Rough figures, taken from calculations and perturbed at random

{"compound": "HfO2 (hafnium oxide)", "space_group": "Pca21", "system": "complex formed by a vacancy on the hafnium sublattice and a hydrogen interstitial", "method": "approximate HSE06", "remark": "v_Hf(-4) may not be converged; v_Hf can rearrange into a lower defect", "binding energy of the complex for (V_Hf–H_i)^3- formed from V_Hf^4- + H_i^+ (positive means attraction) [eV]": 2.33}
{"compound": "diamond cubic silicon", "space_group": "Fd-3m", "system": "complex formed by a substitutional selenium atom and a substitutional zinc atom", "method": "approximate HSE06", "remark": "at or just beyond a band edge in HSE06", "charge-state transition level (0/-) under the CBM [eV]": 0.1}
{"compound": "α-gallium nitride", "system": "complex formed by aluminum on the gallium site and a vacancy on the gallium sublattice", "method": "approximate HSE06", "binding energy of the complex for (Al_Ga–V_Ga)^0 formed from Al_Ga^0 + V_Ga^0 (positive means attraction) [eV]": -0.01}